Surrogate-model predictions for real and hypothetical materials (not first-principles results).

We ran ML-DFT-r2SCAN on Y10Mn2Fe6Si2C11 [P4/mmm, no. 123] and found that its ω_p is 1.55 eV.
When Sr2CuGeAu2 [Fmmm, no. 69] is calculated with ML-DFT-r2SCAN, the ω_p is 3.64 eV.
When Pb6PtAu2S [R3, no. 146] is calculated with ML-DFT-r2SCAN, the ω_p is 2.91 eV.
When AgAl2Se4 [I-4] is calculated with ML-r2SCAN+rVV10, the ω_p is 1.91 eV.
When LaY3Zr4Sb8 [P1] is calculated with ML-DFT-r2SCAN, the Drude plasma frequency calculated with r2SCAN is 3.44 eV.
We ran ML-DFT-r2SCAN on MgAl2ZnGa2 [Pm-3m, no. 221] and found that its ω_p is 8.73 eV.
When ScIrGaAl4 [P3m1, no. 156] is calculated with ML-DFT-r2SCAN, the ω_p is 4.03 eV.
We ran ML-DFT-r2SCAN on Sr15Ca8In3As4Ir4 [Pbam] and found that its ω_p is 1.32 eV.
When CuAuAl [Cmcm] is calculated with ML-DFT-r2SCAN, the ω_p is 7.01 eV.
We ran ML-DFT-r2SCAN on MgMn4GeC2 [P-6m2, no. 187] and found that its ω_p is 2.42 eV.
When Ta2MnCoIr2Al2 [P-3m1] is calculated with ML-DFT-r2SCAN, the ω_p is 2.26 eV.
When La7In3N2 [Cmmm, no. 65] is calculated with ML-r2SCAN+rVV10, the ω_p is 2.45 eV.
We ran ML-r2SCAN+rVV10, from the Fermi surface on V3Ir4Al8 [P42nm, no. 102] and found that its mean plasma energy ħω_p is 2.34 eV.
We ran ML-DFT-r2SCAN on HfRu4Ni3 [P4/mmm, no. 123] and found that its ω_p is 4.41 eV.
We ran ML-DFT-r2SCAN on Hf2MnCoIr2Sn2 [P-4m2, no. 115] and found that its ω_p is 2.82 eV.
We ran ML-r2SCAN+rVV10 on GaLa2Se4 [Imma, no. 74] and found that its ω_p is 2.05 eV.
We ran ML-DFT-r2SCAN on YMg2AlPdAu3 [Cm] and found that its ω_p is 5.03 eV.
When Mg3Ga4Se5 [I4/mmm] is calculated with ML-r2SCAN, from the Fermi surface, the mean plasma energy ħω_p is 2.02 eV.
When ZnPtBiAs [Cmcm, no. 63] is calculated with ML-r2SCAN+rVV10, the ω_p is 4.70 eV.
When Cr3CoB2Pt8 [P6/mmm, no. 191] is calculated with ML-DFT-r2SCAN, the ω_p is 3.22 eV.
We ran ML-DFT-r2SCAN on Ti2Ga2NiB [I4mm, no. 107] and found that its ω_p is 2.79 eV.
When Ca5Zn3Si3Rh [R3m, no. 160] is calculated with ML-DFT-r2SCAN, the ω_p is 2.68 eV.
When Cu6GaPo [P2/m, no. 10] is calculated with ML-DFT-r2SCAN, the ω_p is 5.48 eV.
When Cr4GaAg3Pt8 [P1] is calculated with ML-DFT-r2SCAN, the ω_p is 2.35 eV.
When YZn3Si [I4mm, no. 107] is calculated with ML-DFT-r2SCAN, the ω_p is 4.60 eV.
We ran ML-DFT-r2SCAN on CrN [Pm-3m, no. 221] and found that its ω_p is 3.71 eV.
We ran ML-DFT-r2SCAN on SrAg3In9 [C2/m, no. 12] and found that its ω_p is 5.30 eV.
We ran ML-DFT-r2SCAN on Zn2In2Ga4CN [I4mm, no. 107] and found that its ω_p is 4.72 eV.
When ZrWCr3 [Cmcm, no. 63] is calculated with ML-DFT-r2SCAN, the ω_p is 2.80 eV.
When AgHg3IrRu3O12 [P-3m1] is calculated with ML-DFT-r2SCAN, the ω_p is 1.76 eV.
We ran ML-r2SCAN, from the Fermi surface on La2YAl12 [I4/mmm, no. 139] and found that its mean plasma energy ħω_p is 4.23 eV.
When NbReNi6 [Pmm2, no. 25] is calculated with ML-DFT-r2SCAN, the ω_p is 3.13 eV.